Rough figures, taken from calculations and perturbed at random

{"formula": "alpha-beryllium oxide", "case": "B_Be–V_Be", "xc": "approximate HSE06", "E_bind (energy released on pairing) for neutral defects [eV]": 7.28}
{"formula": "β-Ga2O3", "sg": "C2/m", "case": "C on O's site next to a vacancy of O", "xc": "approximate HSE06", "remark": "the host may rearrange around C_O–v_O(+4)", "E(4+/2+) - E_VBM [eV]": 1.81}
{"formula": "hafnium oxide (HfO2)", "sg": "Pca21", "case": "Mg_Hf–Ta_Hf", "xc": "approximate HSE06", "remark": "the host may rearrange around Mg_Hf–Ta_Hf(+1); the host may rearrange around Mg_Hf(0)", "E_bind (energy released on pairing) for (Mg_Hf–Ta_Hf)^+ formed from Mg_Hf^0 + Ta_Hf^+ [eV]": 0.62}
{"formula": "IGZO (InGaZnO4)", "sg": "P2/m", "case": "N_O–V_In, ordered arrangement of the alloy atoms", "xc": "approximate HSE06", "E(+/0) - E_VBM [eV]": 2.45}
{"formula": "nickel (Ni)", "sg": "Fm-3m", "case": "diffusion of nickel-site ruthenium via nickel vacancies, fcc", "xc": "approximate r²SCAN", "Em (3D) [eV]": 1.59}
{"formula": "hafnon (hafnium silicate)", "case": "B_Si–La_Hf", "xc": "approximate HSE06", "E(-/2-) - E_VBM [eV]": 2.3}
{"formula": "calcium fluoride (CaF2)", "sg": "Fm-3m", "case": "boron hopping between interstitial positions, fluorite-type, -1 charge state, unpaired electrons: 2", "xc": "approximate HSE06", "Em (3D) [eV]": 0.86}
{"formula": "corundum (alumina)", "case": "N_O–V_O", "xc": "approximate HSE06", "E_bind (energy released on pairing) for EF = Ev + Eg/2 [eV]": 0.55}